Estimates, from a fitted model

Columns: ML-estimated formation enthalpy [eV/atom]; ML-estimated thermal conductivity [W m⁻¹ K⁻¹]; ML-estimated Youngs modulus [GPa]; ML-estimated melting point [K]
Cr2K10C3O17 = -1.94 1.27 31.7 890
Sr2GeO4 = -2.86 2.61 109 2100
CuVO2 = -1.87 5.0 146 1900
La3Y4Sn4 = -0.79 2.47 89 2000
EuIn3 = -0.49 24.1 63 1200
PdBr4 = -0.26 1.69 18.8 420
NiMnCa2 = -0.07 15.0 44.4 960
Re5Eu6Se2O22 = -2.51 2.78 135 1600
NaH2NO3 = -0.90 1.40 26.1 490
TeMo2O6 = -1.70 2.75 66 950
MnEr3CsCl12 = -2.39 0.82 28.2 930
Ru0.9Ir0.1Se2 = -0.55 7.1 224 1700
Li2NdNaCl6 = -2.33 0.88 32.9 790
Hg3ZrTe2Cl6 (#14) = -1.06 0.400 24.9 690
SnLi4O4 = -2.15 5.01 128 1500
VBi2 (Immm) = -0.04 5.9 61 980
CoCa3LiF10 = -3.57 2.27 86 1200
Mg0.39Mn0.61O (Fm-3m) = -2.46 7.4 193 2100
CdNa2Se2 = -1.02 1.44 38.8 1100
Mg2K5Sb2P = -0.60 1.13 25.6 1000
CaBrCl = -2.57 1.80 27.6 1000
IrBr2O = -0.50 2.75 44.8 700
indium orthoarsenate = -1.69 10.6 116 1500
NiNbCl7 = -1.27 1.27 27.0 660